Machine-learning estimates, not calculations

crystal & symmetry & case & method & remark & result \\
\hline
β-Si3N4 & - & V(N)–Lu(Si) pair & ML-predicted DFT-HSE06 & - & pair binding energy (energy cost of separating the pair) for Lu(Si)^1- + V(N)^0 → (Lu(Si)-V(N))^1- 2.14 eV \\
InGaZnO4 & P2/m & Sc on Zn's site next to interstitial Be, an ordered alloy & ML-estimated DFT-HSE06 & - & pair binding energy (energy cost of separating the pair) for Sc(Zn)^1+ + Be(i)^2+ + 2 e⁻ → (Sc(Zn)-Be(i))^1+ -0.57 eV \\
tetragonal rutile SnO2 & - & Li(i)–B(Sn) pair & estimated DFT-HSE06 & - & pair binding energy (energy cost of separating the pair) for n-type limit, E_F = E_c 1.17 eV \\
4H-SiC & P63mc & Cl on Si's site next to a vacancy of Si & estimated DFT-HSE06 & - & pair binding energy (energy cost of separating the pair) for Cl(Si)^1+ + V(Si)^1- → (Cl(Si)-V(Si))^0 2.43 eV \\
cubic Y2O3 & - & Na(i)–V(Y) pair & ML-DFT-HSE06 & shallow levels aren't counted & (2+/1+) defect level below the bottom of the conduction band 5.11 eV \\
diamond-cubic Ge & Fd-3m & B on Ge's site next to interstitial Cr & ML-DFT-HSE06 & - & pair binding energy (energy cost of separating the pair) for B(Ge)^1- + Cr(i)^2+ → (B(Ge)-Cr(i))^1+ 0.63 eV \\
2H-MoS2 & P63/mmc & interstitial C next to interstitial H & ML-estimated DFT-HSE06 & shallow levels aren't counted & (1+/0) defect level above the top of the valence band 0.82 eV \\
2H-WSe2 & P63/mmc & Cl on Se's site next to La on W's site & ML-estimated DFT-HSE06 & - & pair binding energy (energy cost of separating the pair) for Cl(Se)^1+ + La(W)^1- → (Cl(Se)-La(W))^0 1.16 eV \\
CaF2 & Fm-3m & Ba on Ca's site next to Cl on F's site & ML-estimated DFT-HSE06 & - & pair binding energy (energy cost of separating the pair) for Ba(Ca)^0 + Cl(F)^1+ → (Ba(Ca)-Cl(F))^1+ 0.46 eV \\
rutile GeO2 & P42/mnm, No. 136 & I(O)–F(O) pair & ML-predicted DFT-HSE06 & shallow levels aren't counted & (3+/2+) defect level below the bottom of the conduction band 3.67 eV \\
GaP & F-43m & Ru migration by the interstitial mechanism, zinc-blende, charge +1 & ML-DFT-HSE06 & - & migration barrier 0.9 eV \\
diamond cubic Si & Fd-3m & Te on Si's site next to interstitial Na & ML-estimated DFT-HSE06 & - & pair binding energy (energy cost of separating the pair) for Te(Si)^1+ + Na(i)^1+ → (Te(Si)-Na(i))^2+ -0.23 eV \\
zinc-blende CdTe & - & W(i) diffusion, neutral & ML-estimated DFT-r2SCAN & - & migration barrier 0.92 eV \\
alpha-GaN & - & Y(Ga)–Te(N) pair & ML-predicted DFT-HSE06 & - & pair binding energy (energy cost of separating the pair) for Te(N)^1+ + Y(Ga)^0 → (Te(N)-Y(Ga))^1+ -0.02 eV \\
beta-Ga2O3 & C2/m & Cl on O's site next to interstitial Ni & surrogate DFT-HSE06 & - & pair binding energy (energy cost of separating the pair) for Cl(O)^1+ + Ni(i)^0 → (Cl(O)-Ni(i))^1+ 0.08 eV \\
α-quartz SiO2 & P3221 & Ga on O's site next to interstitial Li & surrogate DFT-HSE06 & shallow levels aren't counted & (3+/2+) defect level above the top of the valence band 1.33 eV \\